# Learned estimates of DFT results for real and hypothetical materials

ML-r2SCAN with HSE06 band edges predicts that O vacancy in CaZrNb2O8 in P2 (in the growth that favours it most) (remark: further charges may be stable) has a formation energy (E_F = E_g/2) of -0.55 eV.
ML-r2SCAN with HSE06 band edges predicts that a V_Ca center in cubic CaZrO3 (calcium zirconium trioxide) in Pm-3m, #221 (in the growth that favours it most) (remark: further charges may be stable) has a formation energy (E_F = E_g/2) of -0.19 eV.
ML-r2SCAN with HSE06 band edges predicts that a N_i center in tetragonal BNbO4 in I41/amd, #141 (in the growth that favours it most) (remark: further charges may be stable) has a formation energy (E_F = E_g/2) of 6.33 eV.
ML-r2SCAN+rVV10 with HSE06 band edges predicts that Cd on Hg's site in Hg3CdS4 in I-42m (in the growth that favours it most) (remark: further charges may be stable) has a formation energy (E_F = E_g/2) of -0.06 eV.
ML-r2SCAN+rVV10 with HSE06 band edges predicts that a C_Sb center in hexagonal GaSb (gallium(III) antimonide) in P63mc, #186 (in the growth that favours it most) (remark: further charges may be stable) has a formation energy (E_F = E_g/2) of 1.87 eV.
ML-r2SCAN with HSE06 band edges gives a Si_Ga center in orthorhombic gallium aluminum nitride Ga2AlN3 in Imm2, #44 (in the growth that favours it most) (remark: further charges may be stable) a formation energy (E_F = E_g/2) of -0.54 eV.
ML-r2SCAN+rVV10 with HSE06 band edges gives an O_S center in orthorhombic Nb2PS10 in P21212, #18 (in the growth that favours it most) (remark: further charges may be stable) a formation energy (E_F = E_g/2) of 0.72 eV.
ML-r2SCAN with HSE06 band edges gives interstitial Y in BaYIO6 in P312 (in the growth that favours it most) (remark: further charges may be stable) a formation energy (E_F = E_g/2) of 3.08 eV.